Pd₃CuBa₆S₁₂O in I4mm, #107 by ML-r2SCAN meta-GGA => net magnetic moment 0.001 μB per atom
Mn₄CaO₅ in I4/m, #87 by ML-r²SCAN+U => lead of parallel spins over the best other order -51 meV per magnetic atom
CrFrF₆ in R3̄, #148 by ML-r2SCAN meta-GGA => strongest infrared line 632 cm-1
Cu₂LiNaO₄ in Cm, #8 by ML-r2SCAN meta-GGA => hole density of states mass 6.3 m_e